# Output of a DFT surrogate

ScNi3P8 (R-3); ML-DFT (r2SCAN); Fermi-level DOS including spin-orbit effects 0.31 per eV per atom
Rh8PtSn3La7 (Cc); ML-DFT (r2SCAN); Fermi-level DOS including spin-orbit effects 0.56 per eV per atom